Surrogate-model predictions for real and hypothetical materials.

1. MgIn3Ni21Mo3N7 [P-4m2]: ML-r2SCAN meta-GGA states at Fermi level with spin-orbit coupling 0.565 per eV per atom
2. Zr4Co2Ir4Sn [P2/m]: ML-r2SCAN meta-GGA states at Fermi level with spin-orbit coupling 0.461 per eV per atom